Neural-network predictions for possibly hypothetical materials (not calculations):

Crystal  Space group  Method  Elastic constant (C44) [GPa]
Ca11Sr  P4/mmm  ML-r²SCAN  16
Mg2Sr3In6  P-6m2  ML-r²SCAN  22
Al3Ir2ZnTi3  P-62m  ML-r²SCAN  99
LaSb2Zn2  P4/mmm  ML-r²SCAN  18
Ta5Ce12C15  P-62m  ML-r²SCAN  58
ZnCo2O3(O2)  R-3m  ML-r²SCAN+U  16
CaZnSb  F-43m  ML-r²SCAN  21
Lu2Ni2Pb  P4/mbm  ML-r²SCAN  47
LiBiO4  C2/c  ML-r²SCAN  25
Pd6Al21Mg2Y4Ca3  P31m  ML-r²SCAN  52
CaMnIrGe2  I-4m2  ML-r²SCAN  63
PtPdCoIr  I-4m2  ML-r²SCAN  147